Machine-learning estimates, not calculations

compound, theory, work of separation [J m⁻²]
monoclinic Ir4Si5 (001) on orthorhombic MoP2 (010), ML-r2SCAN+rVV10, 2.3